Machine-learning estimates, not calculations

| crystal | functional | work of separation (WoS) [J/m2] |
|---|---|---|
| cubic CdF2(110) on a tetragonal ZnF2(100) substrate | ML-estimated r²SCAN+rVV10 | 0.7 |